A fitted model's guesses for materials that may not exist:

## a-SiO2/a-HfO2 heterostructure with a ternary oxide interlayer of 50 cation% Po and 50 cation% V
ML-DFT (r2SCAN) results
remark: a learned potential made the glass; this method failed a lab check; the HfO2 is largely crystalline
threshold-voltage change (ΔVTH): -0.791 V